# Output of a DFT surrogate (not calculations)

Os3Ta on ZrO2, with 7 O/nm² at the interface was studied in ML-DFT-r2SCAN (remark: a learned potential made the glass; this method failed a lab check), where its metal gate effective work function equals 4.72 eV. Y3Ti on amorphous SiO2 was studied in ML-DFT-r2SCAN (remark: a learned potential made the glass; this method failed a lab check), where its metal gate effective work function equals 3.21 eV. TaSi3 on amorphous Al2O3 with 4.5 O/nm² between them was studied in ML-DFT-r2SCAN (remark: a learned potential made the glass; this method failed a lab check), where its metal gate effective work function equals 4.25 eV. Within ML-DFT-r2SCAN, crystalline CrTa on Al2O3, with 4.5 O/nm² at the interface (remark: a learned potential made the glass; this method failed a lab check) is found to have a metal gate effective work function of 4.20 eV. Within ML-DFT-r2SCAN, BeY on Al2O3, with 4.5 O/nm² at the interface (remark: a learned potential made the glass; this method failed a lab check) is found to have a metal gate effective work function of 3.23 eV. crystalline Re3Tc on ZrO2 was studied in ML-DFT-r2SCAN (remark: a learned potential made the glass; this method failed a lab check), where its metal gate effective work function equals 4.28 eV. Within ML-DFT-r2SCAN, Pb3Co on Al2O3 (remark: a learned potential made the glass; this method failed a lab check) is found to have a metal gate effective work function of 4.11 eV. Within ML-DFT-r2SCAN, ReTi on SiO2 (remark: a learned potential made the glass; this method failed a lab check) is found to have a metal gate effective work function of 3.80 eV. Ta3Tl on SiO2 was studied in ML-DFT-r2SCAN (remark: a learned potential made the glass; this method failed a lab check), where its metal gate effective work function equals 4.07 eV. largely disordered Ca3Mo on SiO2 was studied in ML-DFT-r2SCAN (remark: a learned potential made the glass; this method failed a lab check), where its metal gate effective work function equals 2.95 eV. Within ML-DFT-r2SCAN, NbSc on HfO2 (remark: a learned potential made the glass; this method failed a lab check) is found to have a metal gate effective work function of 3.39 eV. Within ML-DFT-r2SCAN, largely disordered LuTi on HfO2, with 7 O/nm² at the interface (remark: a learned potential made the glass; this method failed a lab check) is found to have a metal gate effective work function of 3.35 eV. Within ML-DFT-r2SCAN, Rh3Cu on amorphous ZrO2 (remark: a learned potential made the glass; this method failed a lab check) is found to have a metal gate effective work function of 4.64 eV. largely disordered RhSc on Al2O3 was studied in ML-DFT-r2SCAN (remark: a learned potential made the glass; this method failed a lab check), where its metal gate effective work function equals 3.59 eV. Within ML-DFT-r2SCAN, largely disordered Al3Hf on amorphous HfO2 with 4.5 O/nm² between them (remark: a learned potential made the glass; this method failed a lab check) is found to have a metal gate effective work function of 3.54 eV. crystalline HfMg on amorphous HfO2 was studied in ML-DFT-r2SCAN (remark: a learned potential made the glass; this method failed a lab check), where its metal gate effective work function equals 3.47 eV. crystalline NbBa on amorphous HfO2 with 4.5 O/nm² between them was studied in ML-DFT-r2SCAN (remark: a learned potential made the glass; this method failed a lab check), where its metal gate effective work function equals 3.24 eV. largely disordered Y3Pt on SiO2 was studied in ML-DFT-r2SCAN (remark: a learned potential made the glass; this method failed a lab check), where its metal gate effective work function equals 3.14 eV. crystalline Ir3Ru on HfO2, with 7 O/nm² at the interface was studied in ML-DFT-r2SCAN (remark: a learned potential made the glass; this method failed a lab check), where its metal gate effective work function equals 6.01 eV. AuSr on amorphous HfO2 with 4.5 O/nm² between them was studied in ML-DFT-r2SCAN (remark: a learned potential made the glass; this method failed a lab check), where its metal gate effective work function equals 3.78 eV. TcSb on SiO2 was studied in ML-DFT-r2SCAN (remark: a learned potential made the glass; this method failed a lab check), where its metal gate effective work function equals 4.47 eV. largely disordered PdTi on Al2O3 was studied in ML-DFT-r2SCAN (remark: a learned potential made the glass; this method failed a lab check), where its metal gate effective work function equals 3.91 eV. Within ML-DFT-r2SCAN, NbTi on amorphous ZrO2 (remark: a learned potential made the glass; this method failed a lab check) is found to have a metal gate effective work function of 3.83 eV. largely disordered RhTc on HfO2 was studied in ML-DFT-r2SCAN (remark: a learned potential made the glass; this method failed a lab check), where its metal gate effective work function equals 4.47 eV.